Machine-learning estimates, not calculations

1. LiF(100) [Fm-3m]/CaGeN2(100) [I-42d] junction: surrogate r2SCAN+rVV10 work of interfacial separation 0.62 J m-2
2. Cu(110) [Fm-3m]/BaCu2Se2(001) [Pnma] junction: surrogate r2SCAN+rVV10 (remark: this method failed a lab check: work of separation) work of interfacial separation 2.18 J m-2
3. Hf2S(10-12) [P6_3/mmc]/Hf2Si(001) [I4/mcm] junction: surrogate r2SCAN+rVV10 work of interfacial separation 3.38 J m-2
4. PdGa(100) [P2_13]/Ni2Si(001) [Pnma] junction: surrogate r2SCAN+rVV10 work of interfacial separation 3.29 J m-2